Estimates for ideal, clean interfaces

According to ML-predicted r2SCAN+rVV10, Pt(111)/NiSi2(110) has an ideal work of separation of 3.87 J/m^2. At the ML-predicted r2SCAN+rVV10 level, P42/mnm Ti2N(110) on P3121 Te(10-10) (remark: this method failed a lab check: work of separation) shows an ideal work of separation of 3.39 J/m^2. According to ML-predicted r2SCAN+rVV10, Mo2N(100)/LaNbO4(010) (remark: this method failed a lab check: work of separation) has an ideal work of separation of 1.05 J/m^2. According to ML-predicted r2SCAN+rVV10, Fm-3m Au(110) on Pnma Nb2C(100) has an ideal work of separation of 3.63 J/m^2. At the ML-predicted r2SCAN+rVV10 level, a film of TiAl(101) on LaPO4(010) (remark: this method failed a lab check: a work of adhesion's change between two substrates) shows an ideal work of separation of 1.04 J/m^2. According to ML-predicted r2SCAN+rVV10, Ti(0001)/Mo2N(101) has an ideal work of separation of 5.04 J/m^2. According to ML-predicted r2SCAN+rVV10, PrH2(110)/Bi2O2Se(112) (remark: this method failed a lab check: work of separation) has an ideal work of separation of 1.72 J/m^2. According to ML-predicted r2SCAN+rVV10, Nb(100)/NiSb2(101) has an ideal work of separation of 2.89 J/m^2. At the ML-predicted r2SCAN+rVV10 level, a film of Sc(0001) on MoO2(010) (remark: this method has passed no lab check, and failed one on pairs that react) shows an ideal work of separation of 4.09 J/m^2. According to ML-predicted r2SCAN+rVV10, NiSb(0001)/ZrC(100) has an ideal work of separation of 3.02 J/m^2. At the ML-predicted r2SCAN+rVV10 level, PtSn2(111)/PtSn(10-11) shows an ideal work of separation of 1.98 J/m^2. At the ML-predicted r2SCAN+rVV10 level, YRh2(100)/Hf2Ge(101) shows an ideal work of separation of 3.75 J/m^2. According to ML-predicted r2SCAN+rVV10, NdZn(100)/A15 W(111) has an ideal work of separation of 3.93 J/m^2. According to ML-predicted r2SCAN+rVV10, R-3m PtCoO2(01-12) on P4/mbm V3B2(110) has an ideal work of separation of 4.64 J/m^2. At the ML-predicted r2SCAN+rVV10 level, W2B(211)/CaS(100) (remark: this method failed a lab check: work of separation) shows an ideal work of separation of 1.43 J/m^2. According to ML-predicted r2SCAN+rVV10, Ru(0001)/Sr3SiO5(101) (remark: this method failed a lab check: work of separation) has an ideal work of separation of 1.61 J/m^2. According to ML-predicted r2SCAN+rVV10, C2/m TaTe2(20-1) on Fm-3m Ir(100) has an ideal work of separation of 1.84 J/m^2. At the ML-predicted r2SCAN+rVV10 level, cubic PbTiO3(100)/MnSe(100) shows an ideal work of separation of 1.29 J/m^2. According to ML-predicted r2SCAN+rVV10, a film of Sr(001) on ZnO(10−10) (remark: this method failed a lab check: a work of adhesion's change between two substrates) has an ideal work of separation of 1.42 J/m^2. According to ML-predicted r2SCAN+rVV10, ScRh3(110)/AlSb(110) (remark: this method failed a lab check: work of separation) has an ideal work of separation of 2.9 J/m^2. At the ML-predicted r2SCAN+rVV10 level, PtGe(001)/Li2CN2(100) (remark: this method failed a lab check: work of separation) shows an ideal work of separation of 0.66 J/m^2. At the ML-predicted r2SCAN+rVV10 level, KBiS2(10-14)/cubic GeTe(100) shows an ideal work of separation of 0.66 J/m^2. According to ML-predicted r2SCAN+rVV10, GdSb(100)/cubic CdSe(100) (remark: this method failed a lab check: work of separation) has an ideal work of separation of 0.96 J/m^2. At the ML-predicted r2SCAN+rVV10 level, Ta4N5(001)/Na4OI2(001) (remark: this method failed a lab check: work of separation) shows an ideal work of separation of 0.53 J/m^2.